Approximate values from a learned model for real and hypothetical materials.

[ML-r2SCAN+rVV10] amorphous Si44In33Ca23 oxide (remark: a learned potential made the glass): density = 4.02 g/cm^3